crystal & symmetry & theory & density of states at the Fermi level [per eV per atom] \\
\hline
HfRh$_{3}$Sc$_{2}$ & P4/mmm & ML-r²SCAN & 0.62 \\
Y3Rh2B2N3 & I4/mmm & ML-r²SCAN & 0.187 \\
Cr$_{12}$Rh$_{3}$Ru & Pm-3m & ML-r²SCAN & 0.90 \\
MoNb$_{6}$Ta$_{3}$ & P2$_{1}$/m & ML-r²SCAN & 1.20 \\